crystal; symmetry; method; remark; result
LiHoSe2; R-3m; ML-HSE06; -; ε∞ 5.88
GaAs/Al0.8125Ga0.1875As0.125P0.875 on In0.3125Ga0.6875As(110); -; ML-HSE06 with spin–orbit coupling; this method failed a lab check; conduction band discontinuity ΔEc (positive if higher in Al₀.₈₁₂₅Ga₀.₁₈₇₅As₀.₁₂₅P₀.₈₇₅) 0.21 eV
junction between Na₀.₅K₀.₅TaO₃ and LaSc₀.₇₅Al₀.₂₅O₃, strained to K₀.₅Ag₀.₅NbO₃ (001); -; an ML model of a dielectric-dependent hybrid with spin–orbit coupling; this method failed a lab check; valence band discontinuity ΔEv (positive if higher in K₀.₅Na₀.₅TaO₃) -0.16 eV
Y₅Ge₃(0001) contact on InSe(0001) (P-6m2), coincidence cell 2; -; ML-r2SCAN+rVV10 with HSE06 band edges; this method failed a lab check; ΦBn 0.77 eV
film of ScCu on 6H-SiC(0001); -; ML-r2SCAN with HSE06 band edges; this method failed a lab check; ΦBn 1.04 eV
a-Na₈₆Ba₁₄; -; ML-r2SCAN+rVV10; a learned potential made the glass; gravimetric density 2.84 g/cm3
Ba5Si2N6; C2/c; ML-r2SCANh; -; static k value 23.0
film of YCo₃ on BeTe(001); -; ML-r2SCAN; -; interfacial energy σ 0.05 J/m2